Source of all values: a machine-learned model estimating the named method's output, not calculations or measurements. Some random noise has been added.

Using ML-estimated HSE06, we find that the binding energy of the added interstitial for the Au_i defect held at the Zn3V cluster in germanium (remark: all defects neutral) is 3.7 eV.
For the neutral-state binding energy of a complex of the Al_i defect and the Ru interstitial at nearest-neighbour separation in silicon, ML-estimated HSE06 yields about 1.2 eV.
With exchange and correlation described by ML-estimated HSE06, the neutral-pair binding energy (positive when the pair is more stable than its separate neutral parts) for one Cr atom in place of a host Si atom and one Li atom in place of a host Ge atom side by side in SiGe is about 2.14 eV.
The short answer is that the ML-estimated HSE06 trapping energy (energy released when the neutral cluster binds one more neutral interstitial) for the vacancy-centred Sb3V cluster in Si after capturing an interstitial Pt atom is 2.5 eV.
Evaluating the defect-pair binding energy (all species neutral, positive for attraction) for a complex of one Li atom in an interstitial position and an interstitial B atom at nearest-neighbour separation in SiGe with ML-estimated HSE06 gives 0.9 eV.
The ML-estimated HSE06 functional places the neutral-pair binding energy (positive when the pair is more stable than its separate neutral parts) for the Nb_Ge substitutional defect adjacent to one O atom in an interstitial position in SiGe (F-43m) at about 1.96 eV.
ML-estimated HSE06 defect-defect binding energy for substitutional Sr on the Si site and Hf occupying one Ge site in adjacent positions in the SiGe, ordered as zinc blende (the real alloy is random) lattice (remark: all defects neutral): 2.53 eV.
Next is the Ge vacancy and the Ti_i defect side by side in germanium, where ML-estimated HSE06 puts the complex binding energy (sum of the two neutral formation energies minus that of the neutral pair) at 3.1 eV.
Note on the Ba_Ge substitutional defect directly beside substitutional Ru on the Ge site in SiGe, ordered as zinc blende (the real alloy is random) (remark: all defects neutral): defect-pair binding energy with ML-estimated HSE06 is about 1.32 eV.
With exchange and correlation described by ML-estimated HSE06, the binding energy (separated minus paired, all defects neutral) for a single Nb interstitial with an interstitial Zn atom as its nearest neighbour in silicon is 0.7 eV.
ML-estimated HSE06 binding energy of the added interstitial for the vanadium interstitial attached to a vacancy decorated with one As on adjacent substitutional sites in germanium (remark: all defects neutral): about 3.6 eV.
For the incremental interstitial binding energy of the B interstitial added to the vacancy-dopant cluster BeV in Ge (Fd-3m) (remark: all defects neutral), ML-estimated HSE06 yields 4.9 eV.
The cluster binding energy (isolated neutral vacancy and dopants minus the neutral cluster) that ML-estimated HSE06 assigns to the vacancy-dopant cluster B2Se2V in silicon is 7.3 eV.
The entry for the Sn2B2V cluster in silicon (remark: all defects neutral) records the ML-estimated HSE06 total vacancy-dopant binding energy as 3.5 eV.
With ML-estimated HSE06, the total binding energy for a vacancy decorated with one C and one Al on adjacent substitutional sites in Ge (remark: all defects neutral) is 0.7 eV.
